This document contains no calculations or measurements, only machine-learned estimates of what each named method would give. Some random noise has been added.

The dopant segregation energy (positive if the dopant prefers the semiconductor interior to every interface site) for the W_i defect at the Ge (001) face beneath a layer of PdGe (remark: an idealized interface), according to ML-r2SCAN, is about -2.5 eV.
The ML-r2SCAN result for the interface segregation energy (lowest-energy interface site minus semiconductor bulk site) of EuSi2 on Si (110) with substitutional boron on the Si site at the interface (remark: an idealized interface) is about -1.0 eV.
For the dopant segregation energy of the Pt3Sn/Si (001) heterointerface hosting bismuth substituting for Si (remark: an idealized interface), ML-r2SCAN yields -1.8 eV.
For the Ca/Si (111) heterointerface hosting one tellurium atom in place of a host Si atom (remark: an idealized interface), the dopant segregation energy (positive if the dopant prefers the semiconductor interior to every interface site) expected from ML-r2SCAN is about -1.97 eV.
The dopant segregation energy (best interface site relative to the semiconductor interior, negative if the interface is preferred) obtained with ML-r2SCAN for tellurium at a site normally held by Si located at the Si (001)/ScNi2Ga boundary (remark: an idealized interface) is -1.4 eV.
ML-r2SCAN | an interstitial hafnium atom located at the Si (111)/TaNi2 boundary (remark: an idealized interface) | segregation energy (best interface site versus semiconductor bulk, negative values favour pile-up) | about -2.04 eV
Method: ML-r2SCAN; property: bulk-to-interface segregation energy; structure: FeGe on Ge (110) with substitutional antimony at the interface (remark: an idealized interface); value: -1.16 eV.
ML-r2SCAN predicts the segregation energy per dopant atom for an extra fluorine atom between lattice sites at the interface of Ti2Ga3 on Si (111) (remark: an idealized interface) to be -1.7 eV.
Turning to Zr3In (relaxed from COD 1539279) on Si (001) with interstitial niobium at the interface (remark: an idealized interface), the ML-r2SCAN interfacial dopant segregation energy amounts to -2.2 eV.
Based on ML-r2SCAN, the interface segregation energy (lowest-energy interface site minus semiconductor bulk site) for one platinum atom in an interstitial position located at the Si (110)/NiGe (MnP type) boundary (remark: an idealized interface) is estimated at -1.7 eV.
We consider one nitrogen atom in an interstitial position where Nb meets Si (001) (remark: an idealized interface), for which the ML-r2SCAN energy of segregation (dopant at the optimal interface site minus dopant in the semiconductor) is -2.6 eV.
With exchange and correlation described by ML-r2SCAN, the best-site segregation energy for a single chlorine interstitial at the interface of MoIr3 on SiGe (001) (remark: an idealized interface) is -2.7 eV.
